{"compound": "R-3m Sb(0001) on P63/mmc GaSe(0001), fit 2", "method": "ML-r²SCAN+rVV10 with HSE06 band edges", "remark": "this method failed a lab check", "φBn [eV]": 0.55}
{"compound": "P6/mmm VB2(10-12) on P-4m2 Si3Ge(112) [diamond structure (110)], fit 3", "method": "ML-r²SCAN+rVV10 with HSE06 band edges", "remark": "this method failed a lab check", "φBn [eV]": 0.45}
{"compound": "P4/mmm TiAl(101) on F-43m BN(110)", "method": "ML-r²SCAN+rVV10 with HSE06 band edges", "remark": "this method failed a lab check", "φBn [eV]": 3.03}
{"compound": "I41/amd Mo2N(001) on Fm-3m Li2Te(110)", "method": "ML-r²SCAN+rVV10 with HSE06 band edges", "remark": "this method failed a lab check", "φBn [eV]": 1.03}
{"compound": "P63/mmc C(0001) on Fm-3m LiI(100), fit 2", "method": "ML-r²SCAN+rVV10 with HSE06 band edges", "remark": "this method failed a lab check", "φBn [eV]": 3.07}
{"compound": "Ta(100) [Im-3m]/ZnSnAs2(110) [I-42d]", "method": "ML-r²SCAN+rVV10 with HSE06 band edges", "remark": "this method failed a lab check", "φBn [eV]": 0.27}
{"compound": "Rh2P(110) [Fm-3m]/YCuS2(100) [Pnma]", "method": "ML-r²SCAN+rVV10 with HSE06 band edges", "remark": "this method failed a lab check", "φBn [eV]": 1.19}
{"compound": "Ta2GaC(0001) [P6_3/mmc]/CdSnAs2(110) [I-42d]", "method": "ML-r²SCAN+rVV10 with HSE06 band edges", "remark": "this method failed a lab check", "φBn [eV]": -0.45}